Lu2OCl4 (space group P42/n)
functional: ML-r2SCAN
electron effective mass: 1.56 m_0

crystalline YZr on top of HfO₂
functional: ML-r2SCAN
remark: a learned potential made the glass
work of separation with slabs frozen at the interface geometry: 3.98 J/m2

I4/mmm OsAl2(101) on Pm-3m BaSnO3(100)
functional: ML-r2SCAN+rVV10 with HSE06 band edges
E_v(OsAl₂) - E_v(BaSnO₃): 3.14 eV

indium orthotantalate (space group No. 13), Ti substituting for Ta, optimal growth conditions for forming the defect
functional: ML-r2SCAN with HSE06 band edges
remark: further charges may be stable
formation energy ΔE_f with the Fermi level at the center of the bandgap: 0.25 eV

BaBiBr (space group P21/m), neutral Br vacancy, Br-rich
functional: ML-r2SCAN+rVV10
E_f: 4.11 eV

La₂Hf₂O₅S₂ (space group No. 139)
functional: ML-r2SCAN
static k value: 15.7

Na₈Cu₄C₂O₉ (space group No. 45)
functional: ML-r2SCAN+U
electron effective mass: 0.80 m_0

Tl3AsS3 (space group P1), F on S's site, in the growth that favours it most
functional: ML-r2SCAN+rVV10 with HSE06 band edges
remark: further charges may be stable
formation energy ΔE_f with the Fermi level at the center of the bandgap: 0.63 eV

InP/GaAsSb (Sb content 25%) heterojunction, pseudomorphic on GaSb(110)
functional: ML-HSE06 + spin-orbit coupling
remark: this method failed a lab check
E_v(InP) - E_v(GaAs₀.₇₅Sb₀.₂₅): -0.66 eV

AgZnInTe₃ (space group No. 8), F substituting for Te, optimal growth conditions for forming the defect
functional: ML-r2SCAN+rVV10 with HSE06 band edges
remark: further charges may be stable
formation energy ΔE_f with the Fermi level at the center of the bandgap: 1.68 eV

elemental bismuth (space group No. 166), dilute Si impurity
functional: ML-r2SCAN+rVV10
heat of solution ΔH_sol from the pure element: 1.23 eV

Zr₃Zn (space group No. 221)
functional: ML-r2SCAN
bulk resistivity at room temperature: 44.7 μΩ-cm